Estimates, from a fitted model

# ML-estimated bandgap [eV]; ML-estimated room-temperature thermal conductivity [W/(m K)]; ML-estimated atomic volume [Å³]; ML-estimated Debye temperature θ_D [K]
KTbHgTe3 | 1.60 0.62 34 140
KAgHfSe3 | 1.42 0.68 25 180
Zn0.8Be0.2Br2 | 5.24 1.10 30 150
Ga0.1In0.9Sb | 0.24 5.7 34 210
AgBiC2O6 | 3.15 1.04 12.6 280
Eu3Hf3Tl4Se11 | 1.32 0.67 28 170
Li3Ce2Br9 [R-3c] | 3.55 0.76 28 170
LiHo(SO3)2 | 5.92 1.98 13.2 350
SnNb1.9Pt0.1O6 | 2.29 1.90 13.0 390
Dy0.04Er0.96FeO3 | 2.08 4.31 11.2 480
TlSb2S4Cl | 1.86 0.71 26 170
BiCuTe2 | 0.29 1.03 28 160
RbPdI2Br | 1.38 0.57 36 120
Cs2Rh2PdSe6 | 0.93 1.08 28 150
Cd0.6Fe0.5S0.5O0.4 | 1.38 2.99 17.4 240
FeBi0.4Sb1.6Se4 | 0.46 0.95 25 180